formula; space group; functional; absorption of a small sphere in water (700 to 1350 nm) [μm²/μm³]
orthorhombic La₂Hf₁₆Zr₁₂In₄Ag₃; Amm2, orthorhombic; ML-r²SCAN; 4.46
In2Sn3Si2; Pm; ML-r²SCAN; 3.12